The numbers that follow are not calculations or measurements: all are machine-learned estimates of what the specified method would give. Some random noise has been added.

Going by ML-predicted r2SCAN+rVV10, the relaxed film-substrate work of separation for WSi-ended W5Si3-type W5Si3(110) coated with NiAl(110), with S at 0.75 monolayer coverage at the boundary (remark: this method has passed no lab check, and failed one on pairs that react) should be 2.23 J/m².
Evaluating the interfacial work of separation (both surfaces relaxed, impurity retained by the one that binds it more strongly) for a layer of Ru(0001) on a substrate of X1 oxyorthosilicate-type La2SiO5(-101) with an amount of F equivalent to 0.18 ML sandwiched between them (remark: this method failed a lab check: a work of adhesion's change between two substrates) with ML-predicted r2SCAN+rVV10 gives about 1.6 J/m2.
ML-predicted r2SCAN puts the energy of segregation (dopant at the optimal interface site minus dopant in the semiconductor) for an extra Cl atom between lattice sites located at the Ge(110)/Au boundary (remark: an idealized interface) at -2.8 eV.
With the ML-predicted HSE06 functional, the binding energy (neutral pair relative to its separate neutral parts, positive if bound) for a vacant As site directly beside the B_Ga substitutional defect in InGaAs2 (P-4m2) works out to about 0.62 eV.
In ML-predicted HSE06, the pair dissociation energy (energy needed to split the neutral pair into isolated neutral defects) associated with one H atom in an interstitial position paired with an extra Pd atom between lattice sites at nearest-neighbour distance in Si2N2O is 2.07 eV.
The table lists the ML-predicted r2SCAN work of separation for an overlayer of TiAl(101) on fluorite-type CaF2(111) with O at a dose of 5.9e14 cm^-2 at the buried interface (remark: not checked against measurements) as 0.5 J/m².
Question: For the interface between Au(111) and Sr-ended orthorhombic perovskite-type SrHfO3(101) containing 3.8 B atoms per square nanometre (remark: this method failed a lab check: a work of adhesion's change between two substrates), what is the work of separation in ML-predicted r2SCAN+rVV10? Answer: about 1.78 J/m².
Using ML-predicted HSE06, we find that the binding energy for the N_i defect captured by a vacancy on the N sublattice in bulk hexagonal BN (remark: all defects neutral) is about 10.14 eV.
With ML-predicted HSE06, the total complex binding energy (summed formation energies of the neutral constituents minus that of the neutral cluster) for a cluster of one Al and three Mg substituted next to a vacancy in Si (Fd-3m) is about 5.8 eV.
The entry for a complex of an extra F atom between lattice sites and Br occupying one O site at nearest-neighbour separation in wurtzite BeO records the ML-predicted HSE06 pair binding energy (energy of the isolated neutral defects minus that of the neutral pair) as 5.31 eV.
Entry for PtSi on SiGe(110) with interstitial B at the interface (remark: an idealized interface): ML-predicted r2SCAN minimum segregation energy (interface minus semiconductor interior, at the most favourable site) = about -2.7 eV.
If you need the interfacial segregation energy for C at an interstitial site at the boundary between SiGe(110) and a film of NiSi2 (remark: an idealized interface), ML-predicted r2SCAN gives -0.6 eV.
What does ML-predicted HSE06 give for the incremental interstitial binding energy of an extra Li atom between lattice sites attached to a vacancy whose nearest neighbours include four Bi in germanium (remark: all defects neutral)? 0.6 eV.
What does ML-predicted r2SCAN give for the bulk-to-interface transfer energy (dopant energy at the best interface site minus that in the semiconductor) of a substitutional In atom sitting between the YIn3 (relaxed from COD 1539399) film and the Ge(111) surface (remark: an idealized interface)? -1.13 eV.
The entry for the Ru(0001)/YF3(001) (β-YF3 structure) interface after the addition of F impurities at 1.0e15 cm⁻² (remark: this method failed a lab check: a work of adhesion's change between two substrates) records the ML-predicted r2SCAN+rVV10 work of separation as 0.81 J/m2.
In the case of Zn substituting for Sn as a nearest neighbour of the C_O substitutional defect in SnO2 (P42/mnm), the pairing energy (isolated neutral defects minus neutral pair, positive if bound) from ML-predicted HSE06 is about 1.0 eV.
Using ML-predicted HSE06, we find that the binding energy for Sc substituting for Ti next to one Pd atom in an interstitial position in rutile TiO2 (remark: all defects neutral) is 3.57 eV.
